formula  space group  theory  result
Sc5Se4S  R-3m  ML-DFT-r2SCAN  plasma frequency 4.03 eV
ZrVIn18GeB3  P4mm  ML-DFT-r2SCAN  plasma frequency 3.61 eV
CrNi5Pd2 intermetallic  I4/mmm  ML-DFT-r2SCAN  plasma frequency 4.39 eV
Ti3Nb8C7  P-3m1  ML-DFT-r2SCAN  plasma energy ħω_p (r2SCAN) 2.80 eV
cerium rhodium germanide (CeRhGe)  Pnma  ML-DFT-r2SCAN  plasma frequency 1.80 eV
Gd3Cr4Ag12BiO23  R-3m  ML-DFT-r2SCAN  plasma frequency 0.64 eV
Hf6Zn5Bi intermetallic  C2  ML-DFT-r2SCAN  plasma frequency 2.55 eV
ordered SmHf2.5Ti0.5Cu4B4  P3m1  ML-DFT-r2SCAN  plasma frequency 2.68 eV
CaFeNi20Sb4N3  Cmcm  ML-DFT-r2SCAN  plasma frequency 2.07 eV
Y2Ru2Se2C  C2/m  ML-DFT-r2SCAN  plasma frequency 3.01 eV
SrGa2Al2 intermetallic  P4/nmm  ML-DFT-r2SCAN  plasma frequency 4.45 eV
Y9Ti3Ge12Bi6Au  C2/m  ML-DFT-r2SCAN  plasma frequency 2.75 eV
Cr3GaCN  P-3m1  ML-DFT-r2SCAN  plasma frequency 1.83 eV
NbFe9Al2  P21/c  ML-DFT-r2SCAN  plasma frequency 2.94 eV
NbSn intermetallic  Fd-3m  ML-DFT-r2SCAN  plasma frequency 3.52 eV
Be32Al12FeRu5Rh6  P3m1  ML-DFT-r2SCAN  plasma frequency 2.29 eV
lithium zirconium scandium nitride (LiZr25Sc2N36)  I4/mmm  ML-DFT-r2SCAN  plasma energy ħω_p (r2SCAN) 1.77 eV
TiPd4Fe  P6/mmm  ML-DFT-r2SCAN  plasma frequency 3.89 eV
hafnium tantalum molybdenum carbide (HfTaMo2C4)  R-3m  ML-DFT-r2SCAN  plasma frequency 4.52 eV
Ge5As2Te8  C2/m  ML-r2SCAN+rVV10  plasma frequency 2.22 eV
tantalum vanadium oxide (TaVO2)  Cmm2  ML-DFT-r2SCAN  plasma frequency 2.80 eV
Hf2Ta4TcPt6 intermetallic  I4/mmm  ML-DFT-r2SCAN  plasma energy ħω_p (r2SCAN) 4.35 eV
PdTi8Ge4Te8  R-3m  ML-DFT-r2SCAN  plasma frequency 2.09 eV
Sc6V24Os7C25  P21  ML-DFT-r2SCAN  plasma frequency 1.73 eV
CrAlB4  P6/mmm  ML-r2SCAN, from the Fermi surface  average plasma frequency 3.47 eV
tantalum phosphide (Ta5P4)  I4/m  ML-DFT-r2SCAN  plasma frequency 3.02 eV
Sr3Pd3Ga2 intermetallic  Cmcm  ML-DFT-r2SCAN  plasma frequency 2.86 eV
indium palladium ruthenium carbide (In4Pd12Ru3C)  P-42m  ML-DFT-r2SCAN  plasma frequency 2.82 eV
Mg3Sc2Mn3InCo  Cm  ML-DFT-r2SCAN  plasma frequency 2.00 eV
Y3NiPd2Sn3 intermetallic  P-62m  ML-DFT-r2SCAN  plasma frequency 2.98 eV
La5YMg4  P4/mmm  ML-DFT-r2SCAN  plasma frequency 2.61 eV
Hf2V2Zn3 intermetallic  P6/mmm  ML-DFT-r2SCAN  plasma frequency 2.15 eV